At the ML-r2SCAN meta-GGA level, monoclinic B2O6Ra2Yb in C2/m shows a Drude plasma energy (maximum over directions) of 0.60 eV.
According to ML-r2SCAN meta-GGA, orthorhombic Au10BaSb in Pmmm has a resistivity scaling figure of merit ρλ for the best axis of 15.8 ×10⁻¹⁶ Ω m².
At the ML-r2SCAN shifted to the HSE06 gap level, cubic O8SnSr6 in Fm-3m shows an ideal PCE at 0.5 μm absorber thickness (direct transitions only) of 0.2 %.
According to ML-r2SCAN+rVV10, tetragonal La9N5Sb5 in P4/n has a bare conduction-electron plasma energy Ep of 1.60 eV.